Properties predicted by machine learning for possibly hypothetical materials:

NaNd2RuO6 (P21/c) by ML-DFT (r2SCAN) (remark: 4f levels left out) -> pressure coefficient of the band gap dE_g/dP -8 meV/GPa
Y3O4I (Cmcm) by ML-DFT (r2SCAN) -> pressure coefficient of the band gap dE_g/dP 40 meV/GPa
CaV2O2F8 (P-43m) by ML-r2SCAN+rVV10 -> pressure coefficient of the band gap dE_g/dP -10 meV/GPa
C15H10AuCl5O4 (P21) by ML-r2SCAN+rVV10 -> pressure coefficient of the band gap dE_g/dP -59 meV/GPa
Rb2CuV2O7 (P42/mnm) by ML-r2SCAN+U -> pressure coefficient of the band gap dE_g/dP -2 meV/GPa
BaY4O8 (R-3m) by ML-r2SCAN+U -> pressure coefficient of the band gap dE_g/dP 1 meV/GPa
Li3Ni2F7 (I4/mmm) by ML-r2SCAN+U -> pressure coefficient of the band gap dE_g/dP 7 meV/GPa
LiCd2InS4 (P4/nbm) by ML-DFT (r2SCAN) -> pressure coefficient of the band gap dE_g/dP 44 meV/GPa
Ca3BiO3Br3 (Pnma) by ML-DFT (r2SCAN) -> pressure coefficient of the band gap dE_g/dP -57 meV/GPa
Ca2InSb2PO11 (P-1) by ML-DFT (r2SCAN) -> pressure coefficient of the band gap dE_g/dP 58 meV/GPa
C12H24MnN10O8 (P-1) by ML-r2SCAN+rVV10 -> pressure coefficient of the band gap dE_g/dP -93 meV/GPa
C12H12S2HgN2 (C2/c) by ML-r2SCAN+rVV10 -> pressure coefficient of the band gap dE_g/dP -95 meV/GPa
cerium arsenate (CeAsO4) (I41/amd) by ML-r2SCAN+U -> pressure coefficient of the band gap dE_g/dP -20 meV/GPa
C32H20Br4Cu2N2O8 (C2/m) by ML-r2SCAN+rVV10 -> pressure coefficient of the band gap dE_g/dP -24 meV/GPa
Cs5Se3H (P-4) by ML-r2SCAN+rVV10 -> pressure coefficient of the band gap dE_g/dP 134 meV/GPa
BaAlBO4 (P21/c) by ML-DFT (r2SCAN) -> pressure coefficient of the band gap dE_g/dP 75 meV/GPa
Al2V2O7 (Fd-3m) by ML-r2SCAN+U -> pressure coefficient of the band gap dE_g/dP -1 meV/GPa
MgFeNb4O12 (P1) by ML-r2SCAN+U -> pressure coefficient of the band gap dE_g/dP -26 meV/GPa
Na2SnS3 (Immm) by ML-DFT (r2SCAN) -> pressure coefficient of the band gap dE_g/dP 27 meV/GPa
MnCa3Sn2(PO4)6 (P-3) by ML-r2SCAN+U -> pressure coefficient of the band gap dE_g/dP 31 meV/GPa
KTlI4 (I41/a) by ML-r2SCAN+rVV10 -> pressure coefficient of the band gap dE_g/dP -101 meV/GPa
bismuth orthosilicate (Bi4Si3O12) (I-43d) by ML-DFT (r2SCAN) -> pressure coefficient of the band gap dE_g/dP 15 meV/GPa
C12H6CaF2N2O4 (C2/c) by ML-r2SCAN+rVV10 -> pressure coefficient of the band gap dE_g/dP -58 meV/GPa
Rb6Ti2O7 (P21/c) by ML-DFT (r2SCAN) -> pressure coefficient of the band gap dE_g/dP 117 meV/GPa
lanthana (La2O3) (P21/c) by ML-DFT (r2SCAN) -> pressure coefficient of the band gap dE_g/dP -2 meV/GPa
LiSeO3 (P-1) by ML-r2SCAN+rVV10 -> pressure coefficient of the band gap dE_g/dP -9 meV/GPa
Ba5SnTe6 (C2/m) by ML-r2SCAN+rVV10 -> pressure coefficient of the band gap dE_g/dP -92 meV/GPa
AsP2Rh3S8O4 (Immm) by ML-DFT (r2SCAN) -> pressure coefficient of the band gap dE_g/dP -50 meV/GPa
PbSb2Nb2O9 (Cmc21) by ML-DFT (r2SCAN) -> pressure coefficient of the band gap dE_g/dP -30 meV/GPa
SrLa2SnO6 (R3) by ML-DFT (r2SCAN) -> pressure coefficient of the band gap dE_g/dP 50 meV/GPa